{"formula": "ordered AlAs0.5P0.5", "sg": "R3m", "xc": "ML-DFT-r2SCAN", "electron polaron binding energy Ep [meV]": 14}
{"formula": "La14Ti12O45 (lanthanum titanium oxide)", "sg": "P-3", "xc": "ML-DFT-r2SCAN", "electron polaron binding energy Ep [meV]": 349}
{"formula": "LiBe2Tl4F11 (lithium beryllium thallium fluoride)", "sg": "Cc", "xc": "ML-DFT-r2SCAN", "electron polaron binding energy Ep [meV]": 227}
{"formula": "Na3Sr3AlP4 (sodium strontium aluminum phosphide)", "sg": "P6_3mc", "xc": "ML-r2SCAN+rVV10 and r2SCAN", "electron polaron binding energy Ep [meV]": 36}
{"formula": "Mo3S6Se12Ti3Zn4", "sg": "C2/c", "xc": "ML-r2SCAN+rVV10 and r2SCAN", "electron polaron binding energy Ep [meV]": 22}
{"formula": "AuInS2", "sg": "P-4m2", "xc": "ML-DFT-r2SCAN", "electron polaron binding energy Ep [meV]": 15}
{"formula": "Ca2MgO7Si2", "sg": "P-42_1m", "xc": "ML-DFT-r2SCAN", "electron polaron binding energy Ep [meV]": 172}
{"formula": "La2S16SbTl6UY4", "sg": "C2/m", "xc": "ML-r2SCAN+rVV10 and r2SCAN", "electron polaron binding energy Ep [meV]": 63}
{"formula": "Al2Ge3Na2O10", "sg": "P-1", "xc": "ML-DFT-r2SCAN", "electron polaron binding energy Ep [meV]": 151}
{"formula": "GaH3O6W", "sg": "P6_3", "xc": "ML-DFT-r2SCAN", "electron polaron binding energy Ep [meV]": 319}
{"formula": "AcWN3 (actinium tungsten nitride)", "sg": "R3c", "xc": "ML-DFT-r2SCAN", "electron polaron binding energy Ep [meV]": 66}
{"formula": "Cs3K3La2P4S16", "sg": "C2/m", "xc": "ML-r2SCAN+rVV10 and r2SCAN", "electron polaron binding energy Ep [meV]": 94}